Surrogate-model predictions.

According to ML-r²SCAN+rVV10, NaBaSb [P6_3/mmc] (remark: without LO-TO splitting) has an ω_max(Γ) of 174 cm⁻¹. At the ML-r²SCAN+U level, AlVMoO4 [Imma] shows a predicted bandgap of 1.8 eV. At the ML-r²SCAN+rVV10 level, C8H10BrN3O2 [Cc] shows a mh* of 9 m_e. According to ML-r²SCAN+rVV10, the Mo-terminated MoB2 (0001) (rhombohedral MoB2 structure)–Re (0001) interface (remark: this method failed a lab check) has a work of interfacial separation per unit area of 5.6 J/m^2. According to ML-r²SCAN, a neutral Ru vacancy (V_Ru) in Y3Ru4Rh2Au3O18 [P2_1/m] (Ru-rich regime) has a defect formation energy of 2.8 eV. According to ML-r²SCAN+rVV10, InP (100) (F-43m)/Au2O3 (110) (Fdd2), lattice match 2 (remark: this method failed a lab check) has an interface separation energy of 3.5 J/m^2. According to ML-r²SCAN with HSE06's shift, glassy Ag40In27Se33 (remark: a learned potential made the glass; this method failed a lab check) has a predicted Tauc optical gap of 0.9 eV. According to ML-r²SCAN+rVV10 with HSE06 band edges, the TiO2 (110) (rutile structure)–Pd (111) interface has an n-type Schottky barrier of 0.7 eV. According to ML-r²SCAN+rVV10, the (10-11) surface of Pd9Al2Ge4F24 [P-3] has a work function Φ of 6.1 eV. According to ML-r²SCAN+rVV10, Rh(001) on ZrC(001) (rock salt structure) (remark: this method failed a lab check) has a work of interfacial separation per unit area of 3.8 J/m^2. According to ML-r²SCAN+rVV10, ordered Cs0.5Li0.5I [Cmc2_1] has a mh* of 2.1 m_e. At the ML-r²SCAN level, Ta3Mo13 [Amm2] shows a formation enthalpy of -0.1 eV/atom.